# Values estimated by a neural network (not simulated directly)

[ML-DFT-r2SCAN] Be2O6SbY (P21/c, monoclinic): hole mass = 4.2 m_e
[ML-DFT-r2SCAN] Li6Ge2O7 (P-1): hole mass = 6.7 m_e
[ML-DFT-r2SCAN] GeO3Ti (R-3, rhombohedral): hole mass = 0.53 m_e
[ML-r²SCAN+rVV10] Ga2Se6Sr3 (C2/c, monoclinic): hole mass = 0.98 m_e
[ML-DFT-r2SCAN] CaGa2GeO6 (C2/c, monoclinic): hole mass = 3.3 m_e
[ML-DFT-r2SCAN] LiPdSiO4·H2O (Pna21): hole mass = 5.2 m_e
[ML-r²SCAN+rVV10] C2H2F3NS (P212121, orthorhombic): hole mass = 10.4 m_e
[ML-r²SCAN+rVV10] Br6FrTa (C2/c, monoclinic): hole mass = 3.5 m_e
[ML-DFT-r2SCAN] HfMg2SSc2Te6 (P-31m, trigonal): hole mass = 0.40 m_e
[ML-r²SCAN+rVV10] Br8CaRb6 (R-3, rhombohedral): hole mass = 12.4 m_e
[ML-DFT-r2SCAN] BaTmVS5 (P-1): hole mass = 1.24 m_e
[ML-r²SCAN+rVV10] C18H28Cl4O8 (P-1, triclinic): hole mass = 11.6 m_e
[ML-r²SCAN+rVV10] GeO3Sn (P21/c, monoclinic): hole mass = 1.36 m_e
[ML-DFT-r2SCAN] Cd2O3Sr (P-3m1, trigonal): hole mass = 1.67 m_e
[ML-DFT-r2SCAN] F5Na4Tl (C2/m, monoclinic): hole mass = 1.98 m_e
[ML-r²SCAN+U] Br6MnNaU (P-31c, trigonal): hole mass = 14.2 m_e
[ML-DFT-r2SCAN] Li2SrSnS4 (P21/m): hole mass = 0.98 m_e
[ML-DFT-r2SCAN] AcCrLaN4 (P21/m, monoclinic): hole mass = 2.07 m_e
[ML-DFT-r2SCAN] Mg3Al2O6 (R-3m): hole mass = 3.4 m_e
[ML-r²SCAN+U] MnS4Zn3 (Aem2, orthorhombic): hole mass = 1.55 m_e
[ML-r²SCAN+rVV10] RbCuSe (Cmcm): hole mass = 0.96 m_e
[ML-r²SCAN+U] IU2(SO4)3 (P21/c): hole mass = 16.6 m_e
[ML-r²SCAN+rVV10] CrSe3 (P21/c): hole mass = 1.86 m_e
[ML-r²SCAN+U] Ba3O8SeSn2 (I4/mmm, tetragonal): hole mass = 1.54 m_e